Estimates for ideal, clean interfaces

ML-predicted r²SCAN+rVV10 run on Y(0001) on V-ended VB2(0001) (aluminium diboride structure) (remark: this method has passed no lab check, and failed one on pairs that react) finished: W_sep = 3.28 J/m²
ML-predicted r²SCAN+rVV10 run on Zn(0001) bonded to NaTaO3(001) (remark: this method failed a lab check: a work of adhesion's change between two substrates) finished: W_sep = 0.56 J/m²
ML-predicted r²SCAN+rVV10 run on R-3m Ge4As2Te7(0001) on R-3m Sb2Te3(0001) finished: W_sep = 0.34 J/m²
ML-predicted r²SCAN+rVV10 run on orthorhombic BaTiO3(100)/cubic Si(111) finished: W_sep = 1.96 J/m²
ML-predicted r²SCAN+rVV10 run on Ti(0001) bonded to WSi2(101) (remark: this method has passed no lab check, and failed one on pairs that react) finished: W_sep = 4.52 J/m²
ML-predicted r²SCAN+rVV10 run on fcc Al(100)/tetragonal AlInAs2(001) [zincblende (100)] (remark: this method failed a lab check: work of separation) finished: W_sep = 1.16 J/m²
ML-predicted r²SCAN+rVV10 run on tetragonal MoSi2(110)/orthorhombic ScGe(010) finished: W_sep = 2.69 J/m²
ML-predicted r²SCAN+rVV10 run on Fm-3m Cs2TeCl6(110) on R-3c PrAlO3(11-20) finished: W_sep = 0.77 J/m²
ML-predicted r²SCAN+rVV10 run on orthorhombic AlGaN2(100) [wurtzite (11-20)]/monoclinic Ta2O5(100) finished: W_sep = 2.74 J/m²
ML-predicted r²SCAN+rVV10 run on I4/m Ti4O5(001) on Fd-3m ScNi2(100) finished: W_sep = 2.96 J/m²
ML-predicted r²SCAN+rVV10 run on Pm-3m LaSn3(100) on Pnma PdGe(101) finished: W_sep = 2.03 J/m²
ML-predicted r²SCAN+rVV10 run on monoclinic SrBi2O4(100)/cubic LiBr(110) finished: W_sep = 0.31 J/m²